{"formula": "lanthanum rhodate (100) [Pnma] on germanium dioxide (110) [P4₂/mnm], coincidence cell 2", "xc": "ML-r2SCAN+rVV10 with HSE06 band edges", "valence band offset E_v(film) − E_v(substrate) [eV]": 1.6}